Estimates for ideal, clean interfaces

estimated r²SCAN+rVV10 gives PdCu3(100) covered by Zr3Ge(100) an interface separation energy of 3.58 J m⁻².
estimated r²SCAN+rVV10 predicts that Zr(0001) on WO3(001) (monoclinic tungsten trioxide structure) (remark: this method failed a lab check: a work of adhesion's change between two substrates) has a work of interfacial separation per unit area of 3.44 J m⁻².
estimated r²SCAN+rVV10 predicts that Sc(0001) on Ta2C(01−12) (anti-CdI2 structure) (remark: this method has passed no lab check, and failed one on pairs that react) has a work of interfacial separation per unit area of 3.62 J m⁻².
estimated r²SCAN+rVV10 predicts that TlBr(100) covered by ZrMo2(100) (remark: this method failed a lab check: work of separation) has an interface separation energy of 1.5 J m⁻².
estimated r²SCAN+rVV10 predicts that trigonal SiO2(10-10) covered by LiTa3O8(110) has an interface separation energy of 1.81 J m⁻².
estimated r²SCAN+rVV10 gives Ca4As2O(001) covered by LaNi2(100) (remark: this method failed a lab check: work of separation) an interface separation energy of 1.42 J m⁻².
estimated r²SCAN+rVV10 predicts that TiSi2(010) [Fddd] covered by Mo5Si3(110) has an interface separation energy of 3.68 J m⁻².
estimated r²SCAN+rVV10 gives NaI(110) covered by Ta6S(001) (remark: this method failed a lab check: work of separation) an interface separation energy of 0.68 J m⁻².
estimated r²SCAN+rVV10 predicts that CuAlS2(110) covered by CoSi2(111) (remark: this method failed a lab check: work of separation) has an interface separation energy of 1.02 J m⁻².
estimated r²SCAN+rVV10 gives Ir(100) covered by Ti3AlC(110) an interface separation energy of 6.18 J m⁻².
estimated r²SCAN+rVV10 predicts that NiTiO3(10-11) covered by ZnO(10-10) has an interface separation energy of 1.67 J m⁻².
estimated r²SCAN+rVV10 gives P4/mmm Ba2Nb5O9(001) on P63/mmc AlTi4N3(0001) an interface separation energy of 2.52 J m⁻².
estimated r²SCAN+rVV10 predicts that P63/mmc Ho(0001) on I41md TaAs(101) has an interface separation energy of 3.75 J m⁻².
estimated r²SCAN+rVV10 predicts that La2Sn2O7(100) covered by MnGa(001) (remark: this method failed a lab check: work of separation) has an interface separation energy of 2.53 J m⁻².
estimated r²SCAN+rVV10 gives Zr3Si(110) covered by LuS(100) an interface separation energy of 2.51 J m⁻².
estimated r²SCAN+rVV10 gives P-3m1 TiTe2(0001) on Pm-3m YAg(111) an interface separation energy of 1.61 J m⁻².
estimated r²SCAN+rVV10 predicts that ZnO(10-10) covered by In(110) (remark: this method failed a lab check: work of separation) has an interface separation energy of 1.08 J m⁻².
estimated r²SCAN+rVV10 predicts that YF3(101) covered by SmSI(0001) has an interface separation energy of 0.22 J m⁻².
estimated r²SCAN+rVV10 predicts that ScSe(100) covered by PtIn2(110) has an interface separation energy of 1.22 J m⁻².
estimated r²SCAN+rVV10 gives Ni3Sn4(20-1) covered by TaB(001) an interface separation energy of 3.3 J m⁻².
estimated r²SCAN+rVV10 predicts that LiCoO2(10-14) covered by SrS(100) has an interface separation energy of 0.7 J m⁻².
estimated r²SCAN+rVV10 gives P-31c Ti6O(0001) on P213 CoSi(100) an interface separation energy of 4.5 J m⁻².
estimated r²SCAN+rVV10 predicts that RbBr(110) covered by CaZrO3(001) has an interface separation energy of 0.54 J m⁻².
estimated r²SCAN+rVV10 gives Ag(001)/Ta-terminated ε-Fe2N-type Ta2N(0001) (remark: this method has passed no lab check, and failed one on pairs that react) a work of interfacial separation per unit area of 3.32 J m⁻².
estimated r²SCAN+rVV10 gives Ce(111)/Al2O3(01−12) (corundum type) (remark: this method failed a lab check: a work of adhesion's change between two substrates) a work of interfacial separation per unit area of 1.6 J m⁻².
estimated r²SCAN+rVV10 predicts that Rh(001)/C49-type ZrSi2(001) (remark: this method has passed no lab check, and failed one on pairs that react) has a work of interfacial separation per unit area of 4.83 J m⁻².
estimated r²SCAN+rVV10 predicts that WP2(111) covered by Yb(111) has an interface separation energy of 2.44 J m⁻².
estimated r²SCAN+rVV10 gives SnTe(110) covered by AlP(110) an interface separation energy of 0.47 J m⁻².
estimated r²SCAN+rVV10 predicts that Zr3Al3C5(0001) covered by TbHg(110) has an interface separation energy of 2.21 J m⁻².
estimated r²SCAN+rVV10 gives BaMg2Sb2(0001) covered by cubic CuI(110) an interface separation energy of 0.53 J m⁻².
estimated r²SCAN+rVV10 predicts that Pm-3m ScF3(110) on Fm-3m NaBr(110) has an interface separation energy of 0.79 J m⁻².
estimated r²SCAN+rVV10 gives MoO3(100) covered by VNi3(112) (remark: this method failed a lab check: work of separation) an interface separation energy of 1.86 J m⁻².